Compound & Space group & Case & Functional & Total energy change on exchanging the positions of two nearby atoms [eV] \\
\hline
hexagonal Sr$_{2}$Ru$_{3}$Bi$_{3}$ & P$\bar{6}$m2, no. 187 & Bi_Ru + Ru_Bi antisite pair, charge: 0 & ML-r²SCAN & 2.03 \\